Estimated by a model fitted to DFT

## Se1 Zn1 (No. 216), diffusion of the As_Se-V_Se complex, zinc-blende, +1 charge state
ML-estimated r2SCAN meta-GGA results
migration barrier: 1.73 eV

## La2 O3 (No. 164), diffusion of the Te_O-V_O complex, hexagonal, +2 charge state
ML-r2SCAN meta-GGA results
migration barrier: 2.18 eV

## GaN (P63mc), Pd migration by the interstitial mechanism, wurtzite, charge +1
estimated r2SCAN meta-GGA results
migration barrier: 0.65 eV

## O2 Si1 (No. 154), phosphorus interstitial migration, α-quartz, +5 charge state
ML-r2SCAN meta-GGA results
migration barrier: 1.97 eV

## F3 Y1 (No. 62), germanium interstitial migration, orthorhombic, +4 charge state
surrogate r2SCAN meta-GGA results
migration barrier: 2.05 eV

## Al2 O3 (No. 167), diffusion of the C_O-V_O complex, corundum, +2 charge state
surrogate HSE06 hybrid DFT results
migration barrier: 2.59 eV

## C1 Si1 (No. 186), diffusion of the Re_C-V_C complex, 4H, neutral
surrogate r2SCAN meta-GGA results
migration barrier: 4.34 eV

## Hf1 O4 Si1 (No. 141), barium interstitial migration, zircon-type, +2 charge state
estimated HSE06 hybrid DFT results
migration barrier: 1.03 eV

## O2 Zr1 (No. 137), germanium interstitial migration, tetragonal, +4 charge state
surrogate r2SCAN meta-GGA results
migration barrier: 2.52 eV

## Ge1 O2 (No. 136), selenium interstitial migration, rutile, +2 charge state
ML-estimated HSE06 hybrid DFT results
migration barrier: 1.3 eV

## O3 Sc2 (No. 206), boron interstitial migration, bixbyite, -1 charge state
ML-HSE06 hybrid DFT results
migration barrier: 1.77 eV

## Hf1 O2 (No. 29), nickel interstitial migration, polar orthorhombic, +1 charge state
ML-predicted HSE06 hybrid DFT results
migration barrier: 1.74 eV

## Mg1 O1 (No. 225), carbon interstitial migration, rock-salt, +2 charge state
ML-HSE06 hybrid DFT results
migration barrier: 2.44 eV

## AlAs (F-43m), S migration by the vacancy mechanism, zinc-blende, on As's site, paired with a vacancy of As, charge -1
ML-r2SCAN meta-GGA results
migration barrier: 2.65 eV

## Si2 Ti1 (No. 70), diffusion of the Se_Si-V_Si complex, C54
ML-r2SCAN meta-GGA results
migration barrier: 1.01 eV

## C1 Ti1 (No. 225), diffusion of the Zr_C-V_C complex, rock-salt
ML-predicted r2SCAN meta-GGA results
migration barrier: 4.84 eV

## SnO (P4/nmm), Mo migration by the interstitial mechanism, tetragonal, charge +4
ML-predicted r2SCAN meta-GGA results
migration barrier: 1.2 eV

## Ga1 P1 (No. 216), ruthenium interstitial migration, zinc-blende, neutral
estimated r2SCAN meta-GGA results
migration barrier: 0.89 eV

## Al1 La1 O3 (No. 167), iron interstitial migration, rhombohedral, +3 charge state
estimated HSE06 hybrid DFT results
migration barrier: 1.86 eV

## B1 N1 (No. 216), diffusion of the Ge_B-V_B complex, zinc-blende, -2 charge state
ML-r2SCAN meta-GGA results
migration barrier: 3.72 eV

## In2 O3 (No. 206), hydrogen interstitial migration, bixbyite, +1 charge state
ML-predicted r2SCAN meta-GGA results
migration barrier: 0.97 eV

## Ga1 Sb1 (No. 216), molybdenum interstitial migration, zinc-blende, +2 charge state
ML-estimated r2SCAN meta-GGA results
migration barrier: 0.95 eV

## C (No. 227), oxygen interstitial migration, diamond-cubic, neutral
estimated r2SCAN meta-GGA results
migration barrier: 3.6 eV

## WSe2 (P63/mmc), Ge migration by the interstitial mechanism, bulk 2H, charge +2
surrogate r2SCAN meta-GGA results
migration barrier: 1.24 eV